Estimates for ideal, clean interfaces

Within estimated r2SCAN+rVV10, Pnma Sb2Se3(101) on Pnma CaSnO3(001) is found to have a work of separation of 0.57 J m-2. cubic LaPt$_2$(111) grown on orthorhombic Ca$_2$SnO$_4$(010) was studied in estimated r2SCAN+rVV10 (remark: this method failed a lab check: work of separation), where its work of separation equals 2.59 J m-2. cubic NaCl(100) grown on hexagonal BaAgSb(11$\bar{2}$0) was studied in estimated r2SCAN+rVV10, where its work of separation equals 0.36 J m-2. Within estimated r2SCAN+rVV10, rhombohedral PdCoO$_2$(01$\bar{1}$2) grown on orthorhombic Ca$_2$Ge(001) (remark: this method failed a lab check: work of separation) is found to have a work of separation of 1.87 J m-2. cubic Pd(110) grown on hexagonal MgB$_2$(10$\bar{1}$1) was studied in estimated r2SCAN+rVV10, where its work of separation equals 3.72 J m-2. Within estimated r2SCAN+rVV10, Fm-3m Al(110) on P41212 SiO2(100) (remark: this method failed a lab check: work of separation) is found to have a work of separation of 2.52 J m-2. P63/mmc Ru(10-10) on P-4m2 InGaSb2(001) [zincblende (100)] was studied in estimated r2SCAN+rVV10 (remark: this method failed a lab check: work of separation), where its work of separation equals 2.9 J m-2. Fm-3m NaF(100) on P43212 ZnP2(001) was studied in estimated r2SCAN+rVV10, where its work of separation equals 0.35 J m-2. hexagonal Ti(0001) grown on rhombohedral KErS$_2$(0001) was studied in estimated r2SCAN+rVV10 (remark: this method failed a lab check: work of separation), where its work of separation equals 0.4 J m-2. Within estimated r2SCAN+rVV10, cubic Co(111) grown on cubic PtIn$_2$(110) is found to have a work of separation of 2.7 J m-2. Within estimated r2SCAN+rVV10, cubic Pb(111) grown on monoclinic As$_2$Te$_3$(001) (remark: this method failed a lab check: work of separation) is found to have a work of separation of 0.5 J m-2. Within estimated r2SCAN+rVV10, I41/amd Sn(100) on Cmcm FeAl6(100) is found to have a work of separation of 1.29 J m-2. Within estimated r2SCAN+rVV10, Im-3m Cs(110) on P21/m Ir4Si5(001) is found to have a work of separation of 1.13 J m-2. rhombohedral KErTe$_2$(10$\bar{1}$4) grown on trigonal SnS$_2$(0001) was studied in estimated r2SCAN+rVV10, where its work of separation equals 0.28 J m-2. cubic TaN(100) grown on monoclinic Co$_2$Al$_9$(101) was studied in estimated r2SCAN+rVV10, where its work of separation equals 2.52 J m-2. cubic YZn(100) grown on rhombohedral UO$_2$F$_2$(0001) was studied in estimated r2SCAN+rVV10 (remark: this method failed a lab check: work of separation), where its work of separation equals 2.52 J m-2.